## Li3Ca2PN4 (space group C2/m)
ML-r2SCAN results
hole polaron mass: 2.79 m_e

## ZnIn₂Se₂S₂ (space group P6₃/m, no. 176)
ML-r²SCAN+rVV10 and r²SCAN results
hole polaron mass: 1.54 m_e

## SrZrTeO6 (space group P312)
ML-r2SCAN results
hole polaron mass: 12.6 m_e

## Ce8Nd7SmO28 (space group P-1)
ML-r2SCAN results
hole polaron mass: 6.2 m_e

## AgAl₅Se₈ (space group F4̄3m, no. 216)
ML-r2SCAN results
hole polaron mass: 1.24 m_e

## Gd2SeO6 (space group P42/mnm)
ML-r2SCAN results
hole polaron mass: 5.0 m_e

## MgZnS2 (space group R3m)
ML-r²SCAN+rVV10 and r²SCAN results
hole polaron mass: 1.49 m_e

## C₄H₈GeO₈ (space group P2₁/c, no. 14)
ML-r2SCAN results
hole polaron mass: 18.0 m_e

## K2LaAcS4 (space group P2/m)
ML-r²SCAN+rVV10 and r²SCAN results
hole polaron mass: 2.72 m_e

## ordered CsAlTe₀.₅Se₁.₅ (space group C2, no. 5)
ML-r2SCAN results
hole polaron mass: 2.95 m_e

## Tl₂AgTaS₄ (space group P2₁/c, no. 14)
ML-r2SCAN results
hole polaron mass: 2.13 m_e

## ordered Mg₀.₂Cd₀.₈S (space group Imma, no. 74)
ML-r2SCAN results
hole polaron mass: 1.03 m_e